Calculated results with some random noise added

Task: estimate the approximate HSE06 result for a nearest-neighbor pair of Sc at a Zr site and Hf in place of one Zr atom in monoclinic ZrO2.
Answer: binding energy for all-neutral constituents 0.12 eV

Task: estimate the approximate HSE06 result for the nearest-neighbour pair of a single Ta atom replacing Hf and the La_Hf substitutional defect in HfZrO4 (Pc) (an ordered alloy) (remark: some electrons of La_Hf–Ta_Hf(-4) may be the host's own; some electrons of La_Hf–Ta_Hf(-5) may be the host's own; La_Hf–Ta_Hf(-5) may not be converged).
Answer: -4/-5 thermodynamic level (from VBM) 5.12 eV

Q: What does approximate HSE06 give for Ti on Hf's site next to a vacancy of O in ferroelectric orthorhombic HfO2?
A: The complex binding energy for total charge -2 is 0.03 eV.

Task: estimate the approximate HSE06 result for the Si_Ge-H_i pair in germanium.
Answer: Fermi-level-dependent binding energy at the valence band's top 0.62 eV